ML-r2SCAN+rVV10 gives Fe2PdAuBi2 (No. 187) a minimum plasma frequency of 2.9 eV.
ML-r²SCAN predicts that HoPtBi (No. 189) has a minimum plasma frequency of 1.3 eV.
ML-r²SCAN predicts that ZrNb3Sn8 (No. 156) has a minimum plasma frequency of 2.0 eV.
ML-r²SCAN gives Ti6VIn2Co7 (P4/mmm) a minimum plasma frequency of 1.6 eV.
ML-r²SCAN predicts that AuY4S3 (No. 13) has a minimum plasma frequency of 2.3 eV.
ML-r²SCAN gives Fe2Rh6Pt (No. 12) a minimum plasma frequency of 2.8 eV.
ML-r²SCAN predicts that Y2CuZn2 (No. 47) has a minimum plasma frequency of 3.1 eV.
ML-r²SCAN predicts that Fe4CoIr7 (No. 2) has a minimum plasma frequency of 2.3 eV.
ML-r²SCAN gives ZnMgLaS4 (No. 74) a minimum plasma frequency of 1.4 eV.
ML-r2SCAN+rVV10 gives NbNi2As3 (No. 12) a minimum plasma frequency of 2.7 eV.
ML-r²SCAN gives CaLaZn10 (No. 47) a minimum plasma frequency of 4.1 eV.
ML-r2SCAN+rVV10 gives FrCr5Se8 (No. 55) a minimum plasma frequency of 0.4 eV.
ML-r²SCAN predicts that Pd2As (Pmmn) has a minimum plasma frequency of 3.8 eV.
ML-r²SCAN predicts that Y5Pd4Cu (No. 123) has a minimum plasma frequency of 5.0 eV.
ML-r²SCAN predicts that TiIr3Al2 (No. 164) has a minimum plasma frequency of 2.9 eV.
ML-r²SCAN gives Ag3Zn7Ga (No. 156) a minimum plasma frequency of 6.3 eV.
ML-r²SCAN gives SrInGe3 (Cmcm) a minimum plasma frequency of 1.9 eV.
ML-r²SCAN gives Sr2Pt4BiAs3 (No. 115) a minimum plasma frequency of 2.7 eV.
ML-r²SCAN gives Ta14WPd (No. 65) a minimum plasma frequency of 3.9 eV.
ML-r²SCAN predicts that Y2NiAu (No. 123) has a minimum plasma frequency of 5.5 eV.
ML-r²SCAN gives LaTi2Co2 (No. 139) a minimum plasma frequency of 3.2 eV.
ML-r²SCAN gives Er2Hf2ZnGaSi4 (No. 123) a minimum plasma frequency of 2.9 eV.
ML-r²SCAN predicts that Sc4Mn2Mg3 (No. 164) has a minimum plasma frequency of 2.2 eV.
ML-r²SCAN gives Hf2Ni3CuIn2 (P3m1) a minimum plasma frequency of 2.3 eV.